Estimates from a network trained on simulations for materials that may not exist (not calculations):

compound	symmetry	system	method	remark	result
In2Mg7O10	Cmcm	-	ML-r2SCAN meta-GGA	-	rigidity modulus 96 GPa
non-crystalline Hf0.48Si0.35Mg0.17O1.83	-	-	ML-r2SCAN+rVV10	a learned potential made the glass	per-atom formation energy -3.35 eV atom⁻¹
O7Si2W	Pa-3	neutral W-site vacancy, under tungsten-rich conditions	ML-r2SCAN meta-GGA	-	E_f 15.39 eV
S4TaTi	Pmc21	(011) facet	ML-GGA-PBEsol	-	surface energy γ 0.29 J m⁻²
BL InSiSe3	-	-	ML-r2SCAN+rVV10	this method failed a lab check	W_sep 0.251 J m⁻²
Pna21 CdP2 (010) on P4mm BaTiO3 (210)	-	-	ML-r2SCAN+rVV10 with HSE06 band edges	-	valence band offset (film relative to the substrate) 2.35 eV
C5Se5Ta6Ti4	Cmmm	-	ML-r2SCAN meta-GGA	-	rigidity modulus 71 GPa
Au2SiSn	Pmmn	-	ML-r2SCAN meta-GGA	-	ħω_p 6.46 eV